Surrogate-model predictions

{"compound": "wurtzite AlN", "system": "complex of an As_Al substitution and a Fe_Al substitution", "method": "ML-estimated HSE06", "charge-conserving binding energy for As_Al(0) + Fe_Al(0) → As_Al–Fe_Al(0) [eV]": 0.65}
{"compound": "beta-Ga2O3", "space_group": "C2/m", "system": "As at a site normally held by Ga and a single Mn interstitial side by side", "method": "surrogate HSE06", "association energy for As_Ga(0) + Mn_i(0) → As_Ga–Mn_i(0) [eV]": 0.47}
{"compound": "monoclinic HfO2", "system": "N_O substitutional defect and a single K interstitial on neighbouring sites", "method": "ML-predicted HSE06", "binding energy with pair and constituents neutral [eV]": 4.36}
{"compound": "anatase (TiO2)", "system": "B_Ti-F_O complex", "method": "ML-estimated HSE06", "binding energy (positive if they attract) (B_Ti(-1) + F_O(+1) → B_Ti–F_O(0)) [eV]": 0.43}
{"compound": "wurtzite GaN", "system": "nearest-neighbor pair of interstitial sodium and a vacancy on the gallium site", "method": "ML-predicted HSE06", "energy released by the reaction v_Ga(-1) + Na_i(+1) → v_Ga–Na_i(0) [eV]": 1.72}
{"compound": "CuAu-I ordered InGaAs2", "space_group": "P-4m2", "system": "Hf_In-W_Ga complex, an ordered alloy", "method": "estimated HSE06", "Fermi-level-dependent binding energy at the conduction band's bottom [eV]": -0.2}
{"compound": "Si-I", "system": "one Ga atom in place of a host Si atom in the first coordination shell of I on the Si sublattice", "method": "ML-estimated HSE06", "binding energy (positive if they attract) (Ga_Si(-1) + I_Si(+2) → Ga_Si–I_Si(+1)) [eV]": 1.44}
{"compound": "monoclinic ZrO2", "space_group": "P21/c", "system": "first-neighbour pair formed by C at a site normally held by O and an extra Fe atom between lattice sites", "method": "ML-HSE06", "neutral complex dissociation energy [eV]": 2.5}
{"compound": "zinc-blende GaAs", "system": "C on Ga's site next to Se on As's site", "method": "ML-estimated HSE06", "complex binding energy, C_Ga(+1) + Se_As(+1) → C_Ga–Se_As(+2) [eV]": -0.41}
{"compound": "α-Al2O3", "system": "interstitial Na paired with the Li_Al substitutional defect at nearest-neighbour distance", "method": "ML-HSE06", "association energy for Li_Al(-2) + Na_i(+1) → Li_Al–Na_i(-1) [eV]": 1.48}
{"compound": "zinc-blende GaSb", "space_group": "F-43m", "system": "Ga-on-Sb substitution and Ca on the Ga sublattice on neighbouring sites", "method": "surrogate HSE06", "fixed-charge binding energy for Ca_Ga(-1) + Ga_Sb(-1) → Ca_Ga–Ga_Sb(-2) [eV]": -0.06}
{"compound": "zinc-blende ZnTe", "system": "complex of the Zn monovacancy and a vacancy left by a missing Te atom at nearest-neighbour separation", "method": "ML-estimated HSE06", "neutral binding energy [eV]": 3.09}
{"compound": "HfZrO4", "space_group": "Pc", "system": "Al_Zr-P_O pair, an ordered alloy", "method": "estimated HSE06", "equilibrium binding energy at the conduction band's bottom [eV]": 0.36}
{"compound": "zinc-blende CdTe", "system": "Cd_Te-Y_Cd pair", "method": "estimated HSE06", "defect-pair binding energy for Cd_Te(0) + Y_Cd(+1) → Cd_Te–Y_Cd(+1) [eV]": 0.32}
{"compound": "alpha-quartz SiO2", "space_group": "P3221", "system": "Zr replacing a Si atom next to interstitial Cr", "method": "ML-estimated HSE06", "pair binding energy for a Fermi level at the valence band's top [eV]": 0.41}
{"compound": "HfSiO4", "space_group": "I41/amd", "system": "C in place of one O atom next to Lu replacing a Hf atom", "method": "ML-estimated HSE06", "binding energy at E_F = the conduction band's bottom [eV]": -0.89}
{"compound": "zinc-blende ZnSe", "system": "Ga on the Se sublattice immediately neighbouring an interstitial Li atom", "method": "ML-HSE06", "reaction energy gain for Ga_Se(0) + Li_i(+1) → Ga_Se–Li_i(+1) [eV]": 0.31}
{"compound": "4H-SiC", "space_group": "P63mc", "system": "Br_Si-Sn_Si pair", "method": "ML-predicted HSE06", "binding energy of the pair in charge state -1 [eV]": 0.11}
{"compound": "SiGe, ordered as zinc blende (the real alloy is random)", "system": "O_Si substitution next to substitutional Pd on the Si sublattice", "method": "surrogate HSE06", "energy released by the reaction O_Si(0) + Pd_Si(0) → O_Si–Pd_Si(0) [eV]": 0.78}
{"compound": "bulk hexagonal BN", "system": "Si on B's site next to Zn on B's site", "method": "ML-estimated HSE06", "energy released by the reaction Si_B(0) + Zn_B(-1) → Si_B–Zn_B(-1) [eV]": 0.5}
{"compound": "diamond-cubic Ge", "space_group": "Fd-3m", "system": "complex of a Se_Ge substitution and a Zn_Ge substitution", "method": "ML-HSE06", "binding energy (positive if they attract) (between neutral defects) [eV]": 3.11}
{"compound": "bixbyite In2O3", "system": "Si_In substitution paired with an extra, interstitial copper atom", "method": "surrogate HSE06", "binding energy of the neutral pair [eV]": 0.36}
{"compound": "sinoite (Si2N2O)", "system": "Nb_Si-H_i complex", "method": "ML-predicted HSE06", "binding energy for all-neutral constituents [eV]": 2.21}
{"compound": "rutile SnO2", "system": "As_O-V_O complex", "method": "surrogate HSE06", "binding energy (positive if they attract) (As_O(+3) + v_O(+2) → As_O–v_O(+5)) [eV]": -0.88}
{"compound": "diamond", "system": "interstitial H next to a N_i interstitial", "method": "surrogate HSE06", "binding energy (positive if they attract) (Fermi level at mid-gap) [eV]": 3.65}
{"compound": "β-Si3N4", "system": "beryllium interstitial beside substitutional germanium on the silicon sublattice", "method": "ML-predicted HSE06", "binding energy of the neutral pair [eV]": 1.53}
{"compound": "zinc-blende InP", "system": "O in place of one P atom paired with a Sc_In substitution", "method": "estimated HSE06", "binding energy (attraction positive) for O_P(+1) + Sc_In(0) → O_P–Sc_In(+1) [eV]": 0.41}